Neural-network predictions for known or invented materials:

compound	symmetry	method	magnitude of the valence-band spin splitting [meV]
rhombohedral HfK₃La₃S₈	No. 166	ML-r²SCAN+SOC	0.0
LaCoO3	Ama2	ML-r²SCAN+SOC	4.1
Cs3GaSe3	C2/m	ML-r²SCAN+SOC	0.0
monoclinic Se₃TeTl	No. 14	ML-r²SCAN+SOC	0.0
orthorhombic Ag₃Br₂H	No. 36	ML-r²SCAN+SOC	18.2
Be4Te3S	P-4m2	ML-r²SCAN+SOC	0.0
rhombohedral O₁₂PtRb₂Te₃	No. 166	ML-r²SCAN+SOC	0.0
monoclinic Nb₈O₂₄SnSr₃	No. 5	ML-r²SCAN+SOC	0.2
Na2LuTiRh2O3F9	C2	ML-r²SCAN+SOC	5.8
orthorhombic GeSTe₂Tl₂	No. 36	ML-r²SCAN+SOC	19.0
orthorhombic RhSSb	No. 29	ML-r²SCAN+SOC	53.3
tetragonal GeS₂ (germanium disulfide)	No. 122	ML-r²SCAN+SOC	2.5
monoclinic CaGe₂O₈Te	No. 12	ML-r²SCAN+SOC	0.0
rhombohedral Cl₆Hg₂KSb	No. 146	ML-r²SCAN+SOC	7.6
monoclinic AsB₉H₅	No. 6	ML-r²SCAN+SOC	0.0
monoclinic NaO₄PaRb₂	No. 10	ML-r²SCAN+SOC	0.0